# Surrogate-model predictions for possibly hypothetical materials (not calculations)

Within ML-r²SCAN+rVV10 with HSE06 band edges, the cubic Mo(110)/rhombohedral RbSmS2(10-14) interface (remark: this method failed a lab check; 4f levels left out) is found to have an n-type barrier height of 0.4 eV.
the hexagonal ZrB2(10-11)/trigonal B2O3(01-11) interface was studied in ML-r²SCAN+rVV10 with HSE06 band edges (remark: this method failed a lab check), where its n-type barrier height equals 3.2 eV.
the orthorhombic ZrSi(001)/trigonal SrMg2Bi2(0001) interface was studied in ML-r²SCAN+rVV10 with HSE06 band edges (remark: this method failed a lab check), where its n-type barrier height equals 0.6 eV.
Within ML-r²SCAN+rVV10 with HSE06 band edges, the tetragonal Zr3Si(100)/hexagonal MoSe2(0001) interface (remark: this method failed a lab check) is found to have an n-type barrier height of 0.6 eV.
Within ML-r²SCAN+rVV10 with HSE06 band edges, P4/mmm CuAu(110) on I4/m CsAgO(100) (remark: this method failed a lab check) is found to have an n-type barrier height of 1.1 eV.
Within ML-r²SCAN+rVV10 with HSE06 band edges, the rhombohedral Ni3Se2(10-11)/rhombohedral RbDyS2(10-14) interface (remark: this method failed a lab check; 4f levels left out) is found to have an n-type barrier height of 1.5 eV.
the cubic NbN(100)/cubic AlSb(110) interface was studied in ML-r²SCAN+rVV10 with HSE06 band edges (remark: this method failed a lab check), where its n-type barrier height equals 1.1 eV.
Within ML-r²SCAN+rVV10 with HSE06 band edges, the cubic Al(110)/orthorhombic Si2CN4(100) interface (remark: this method failed a lab check) is found to have an n-type barrier height of 2.8 eV.
the cubic MgAu(110)/cubic CaS(100) interface, coincidence cell 2 was studied in ML-r²SCAN+rVV10 with HSE06 band edges (remark: this method failed a lab check), where its n-type barrier height equals 0.9 eV.
Pmmn Cu3Al(100) on R-3c Al2O3(0001) was studied in ML-r²SCAN+rVV10 with HSE06 band edges (remark: this method failed a lab check), where its n-type barrier height equals 4.5 eV.
Within ML-r²SCAN+rVV10 with HSE06 band edges, the cubic Al(100)/monoclinic ScTaO4(010) interface (remark: this method failed a lab check) is found to have an n-type barrier height of 0.8 eV.
Im-3m W(100) on I-4 ZnAl2Se4(100) was studied in ML-r²SCAN+rVV10 with HSE06 band edges (remark: this method failed a lab check), where its n-type barrier height equals 1.7 eV.
the cubic NbIr3(110)/cubic K2S(110) interface, coincidence cell 3 was studied in ML-r²SCAN+rVV10 with HSE06 band edges (remark: this method failed a lab check), where its n-type barrier height equals 0.6 eV.
Within ML-r²SCAN+rVV10 with HSE06 band edges, the orthorhombic PdSi(101)/cubic ZnS(110) interface, coincidence cell 2 (remark: this method failed a lab check) is found to have an n-type barrier height of 1.6 eV.
Fm-3m TaC(100) on F-43m AlP(110) was studied in ML-r²SCAN+rVV10 with HSE06 band edges (remark: this method failed a lab check), where its n-type barrier height equals 0.8 eV.
the tetragonal In(101)/monoclinic Lu2Si2O7(110) interface was studied in ML-r²SCAN+rVV10 with HSE06 band edges (remark: this method failed a lab check), where its n-type barrier height equals 2.1 eV.
the orthorhombic CaTi2O4(001)/rhombohedral B6P(10-11) interface was studied in ML-r²SCAN+rVV10 with HSE06 band edges (remark: this method failed a lab check), where its n-type barrier height equals 1.5 eV.
P63/mmc Ta3AlC2(0001) on Fm-3m CrN(100) was studied in ML-r²SCAN+rVV10 with HSE06 band edges (remark: this method failed a lab check), where its n-type barrier height equals 0.3 eV.
Within ML-r²SCAN+rVV10 with HSE06 band edges, the hexagonal Ti5Si3(10-10)/InSe(0001) (P6_3/mmc) interface, coincidence cell 2 (remark: this method failed a lab check) is found to have an n-type barrier height of 0.7 eV.
the tetragonal Ta2Si(101)/monoclinic ZrS3(001) interface was studied in ML-r²SCAN+rVV10 with HSE06 band edges (remark: this method failed a lab check), where its n-type barrier height equals 0.1 eV.
Within ML-r²SCAN+rVV10 with HSE06 band edges, the cubic HoTl(100)/cubic GaSb(100) interface (remark: this method failed a lab check; 4f levels left out) is found to have an n-type barrier height of 0.4 eV.
Within ML-r²SCAN+rVV10 with HSE06 band edges, P213 CoSi(100) on F-43m CdSe(110) (remark: this method failed a lab check) is found to have an n-type barrier height of 0.0 eV.
the tetragonal Zr3Te(110)/trigonal CdAs2O6(10-11) interface was studied in ML-r²SCAN+rVV10 with HSE06 band edges (remark: this method failed a lab check), where its n-type barrier height equals 0.1 eV.
Within ML-r²SCAN+rVV10 with HSE06 band edges, Fm-3m PrH2(111) on R-3m Ge4As2Te7(0001) (remark: this method failed a lab check; 4f levels left out) is found to have an n-type barrier height of -0.1 eV.
the hexagonal Hf(10-10)/tetragonal AgIn5Se8(001) interface was studied in ML-r²SCAN+rVV10 with HSE06 band edges (remark: this method failed a lab check), where its n-type barrier height equals 0.6 eV.
Within ML-r²SCAN+rVV10 with HSE06 band edges, the hexagonal Re(0001)/tetragonal AlInAs2(100) [zincblende (110)] interface (remark: this method failed a lab check) is found to have an n-type barrier height of 0.3 eV.
Within ML-r²SCAN+rVV10 with HSE06 band edges, the cubic Al(100)/rhombohedral KLaO2(10-14) interface (remark: this method failed a lab check) is found to have an n-type barrier height of 1.9 eV.
Within ML-r²SCAN+rVV10 with HSE06 band edges, the cubic YB6(111)/rhombohedral TlBiTe2(0001) interface (remark: this method failed a lab check) is found to have an n-type barrier height of -0.4 eV.
Within ML-r²SCAN+rVV10 with HSE06 band edges, the cubic Cu(100)/tetragonal SrTiN2(001) interface (remark: this method failed a lab check) is found to have an n-type barrier height of 0.5 eV.
the cubic TbAs(100)/hexagonal WSe2(0001) interface was studied in ML-r²SCAN+rVV10 with HSE06 band edges (remark: this method failed a lab check; 4f levels left out), where its n-type barrier height equals 0.4 eV.
Within ML-r²SCAN+rVV10 with HSE06 band edges, the orthorhombic ZrGe2(010)/orthorhombic LaYO3(100) interface (remark: this method failed a lab check) is found to have an n-type barrier height of 2.3 eV.
Within ML-r²SCAN+rVV10 with HSE06 band edges, the hexagonal Ru(10-10)/hexagonal InN(10-10) interface (remark: this method failed a lab check) is found to have an n-type barrier height of -0.7 eV.